Learned estimates of DFT results for possibly hypothetical materials

ML-r2SCAN run on SrFeAl4 (Fm-3m) finished: plasma frequency ωp = 2.59 eV
ML-r2SCAN run on NbPd2Pt6 (P4_2/mnm) finished: plasma frequency ωp = 4.09 eV
ML-r2SCAN run on Y3Rh4Al (I4/mmm) finished: plasma frequency ωp = 3.56 eV
ML-r2SCAN run on Ti2GaCa2 (P4/m) finished: plasma frequency ωp = 1.61 eV
ML-r2SCAN run on MnRhPtCu (Pm) finished: plasma frequency ωp = 3.49 eV
ML-r2SCAN run on Cr2CoIr9 (P4/mmm) finished: plasma frequency ωp = 5.39 eV
ML-r2SCAN run on CaInIr10Pt12 (I4mm) finished: plasma frequency ωp = 3.83 eV
ML-r2SCAN run on LaMgNiAl (Amm2) finished: plasma frequency ωp = 2.96 eV
ML-r2SCAN run on Zr8ZnGaCo3Ru3 (P-3m1) finished: plasma frequency ωp = 2.48 eV
ML-r2SCAN run on Nb14AlSn (P4/mmm) finished: plasma frequency ωp = 4.57 eV
ML-r2SCAN run on Fe3Co5 (C2) finished: plasma frequency ωp = 6.90 eV
ML-r2SCAN run on Sc2Zr6C7 (Fm-3m) finished: plasma frequency ωp = 2.77 eV